Machine-learning estimates, not calculations

- TiO2 (space group I41/amd), Ta migration by the interstitial mechanism, anatase, charge +5: estimated r2SCAN migration barrier 2.29 eV
- In2O3, +1 state of Ru on interstitial sites, bixbyite: surrogate HSE06 energy barrier for diffusion (excluding formation) 1.14 eV
- monoclinic ZrO2 (space group P21/c), W on Zr's site next to interstitial Cr: ML-estimated HSE06 (remark: shallow levels aren't counted) thermodynamic charge transition level (+2/+1) from the valence band 3.23 eV
- h-BN (space group P63/mmc), 1NN complex of Ba at a site normally held by B with the B_i defect: estimated HSE06 (remark: shallow levels aren't counted) thermodynamic charge transition level (+1/0) from the valence band 2.5 eV